Surrogate-model predictions

{"formula": "4H-silicon carbide", "case": "Mg_Si-B_C complex", "xc": "estimated HSE06", "remark": "shallow levels aren't counted", "(2+/+) thermodynamic transition level above the valence band edge [eV]": 0.11}
{"formula": "α-alumina", "case": "Sr_Al-Hf_Al complex", "xc": "ML-estimated HSE06", "remark": "shallow levels aren't counted", "(2+/+) thermodynamic transition level above the valence band edge [eV]": 0.49}
{"formula": "tungstenite (tungsten disulfide)", "sg": "P63/mmc", "case": "Ta_W-B_W complex", "xc": "ML-estimated HSE06", "remark": "shallow levels aren't counted", "acceptor ionization energy (0/-) [eV]": 0.14}
{"formula": "wurtzite aluminum nitride", "case": "Na_Al-K_Al complex", "xc": "ML-estimated HSE06", "remark": "shallow levels aren't counted", "(2+/+) thermodynamic transition level above the valence band edge [eV]": 0.24}
{"formula": "wurtzite gallium nitride", "sg": "P63mc", "case": "Ca_Ga-C_N complex", "xc": "ML-estimated HSE06", "remark": "shallow levels aren't counted", "(4+/2+) thermodynamic transition level above the valence band edge [eV]": 0.62}
{"formula": "zircon-type hafnium silicate", "case": "Cu_Si-As_Hf complex", "xc": "ML-estimated HSE06", "remark": "shallow levels aren't counted", "(+/0) thermodynamic transition level above the valence band edge [eV]": 1.2}
{"formula": "rhombohedral LaAlO3", "sg": "R-3c", "case": "Si on La's site next to interstitial K", "xc": "ML-predicted HSE06", "remark": "shallow levels aren't counted", "(3+/2+) thermodynamic transition level above the valence band edge [eV]": 0.17}
{"formula": "A-type lanthanum oxide", "case": "C_O-Al_La complex", "xc": "estimated HSE06", "remark": "shallow levels aren't counted", "(2+/0) thermodynamic transition level above the valence band edge [eV]": 3.28}
{"formula": "quartz (silica)", "sg": "P3221", "case": "Cu_i-Re_Si complex", "xc": "ML-estimated HSE06", "remark": "shallow levels aren't counted", "(2+/+) thermodynamic transition level above the valence band edge [eV]": 2.92}
{"formula": "cubic cuprous oxide", "sg": "Pn-3m", "case": "F_O-C_O complex", "xc": "ML-predicted HSE06", "remark": "shallow levels aren't counted", "(+/0) thermodynamic transition level above the valence band edge [eV]": 0.47}
{"formula": "Si2N2O", "sg": "Cmc21", "case": "N on O's site next to Nb on Si's site", "xc": "estimated HSE06", "remark": "shallow levels aren't counted", "(-/2-) thermodynamic transition level above the valence band edge [eV]": 5.33}
{"formula": "zinc-blende ZnS", "sg": "F-43m", "case": "Ge_Zn-Al_Zn complex", "xc": "surrogate HSE06", "remark": "shallow levels aren't counted", "(3+/+) thermodynamic transition level above the valence band edge [eV]": 1.28}